Estimates for ideal, clean interfaces

With surrogate r²SCAN+rVV10, we obtain for hexagonal V2AlC(0001) on TiSi2-type RuAl2(111) (remark: this method failed a lab check: work of separation) a work of separation (WoS) of 3.6 J m⁻².